Machine-learning estimates, not calculations

monoclinic HfO2 (P21/c), Fe on Hf's site next to a vacancy of Hf by ML-HSE06 hybrid DFT -> binding energy (positive means attraction) for Fe_Hf′ + V_Hf^× → (Fe_Hf–V_Hf)′ 0.44 eV
Si2N2O (Cmc21), C on N's site next to Ga on O's site by estimated HSE06 hybrid DFT -> binding energy (positive means attraction) for C_N′ + Ga_O^× → (C_N–Ga_O)′ 0.64 eV
diamond cubic elemental silicon (Fd-3m), substitutional In paired with substitutional Zn by surrogate HSE06 hybrid DFT -> binding energy (positive means attraction) for neutral defects 1.47 eV
InGaZnO4 (P2/m), Ag on In's site next to Re on In's site, an ordered alloy by estimated HSE06 hybrid DFT -> binding energy (positive means attraction) for neutral defects 4.46 eV
CuAu-I ordered InGaAs2, B substitutional on In paired with a La substitutional on Ga, ordered alloy phase by ML-estimated HSE06 hybrid DFT -> binding energy (positive means attraction) for Fermi energy at mid-gap 0.44 eV
bixbyite diindium trioxide, Br substitutional on O paired with a W substitutional on In by ML-estimated HSE06 hybrid DFT -> binding energy (positive means attraction) for Br_O^• + W_In^••• + e⁻ → (Br_O–W_In)^••• -0.9 eV
α-aluminum(III) oxide, Ba substitutional on Al paired with an interstitial K atom by ML-HSE06 hybrid DFT -> binding energy (positive means attraction) for Ba_Al′ + K_i^• → (Ba_Al–K_i)^× 0.76 eV
zinc-blende SiGe (F-43m), B on Si's site next to Bi on Si's site, an ordered alloy by ML-estimated HSE06 hybrid DFT -> binding energy (positive means attraction) for Fermi energy at the conduction band edge 0.29 eV
hexagonal La2O3 (P-3m1), Se on O's site next to interstitial N by ML-estimated HSE06 hybrid DFT -> binding energy (positive means attraction) for Se_O^× + N_i^• → (Se_O–N_i)^• 0.53 eV
zircon-type hafnium(IV) silicate, As substitutional on Hf paired with an O vacancy by surrogate HSE06 hybrid DFT -> binding energy (positive means attraction) for neutral defects 1.84 eV
cubic boron nitride, F substitutional on N paired with a Li substitutional on B by estimated HSE06 hybrid DFT -> binding energy (positive means attraction) for F_N^× + Li_B′′ → (F_N–Li_B)′′ 2.17 eV
ZB gallium monoarsenide, interstitial Li atom paired with an interstitial Li atom by surrogate HSE06 hybrid DFT -> binding energy (positive means attraction) for Fermi energy at mid-gap -0.3 eV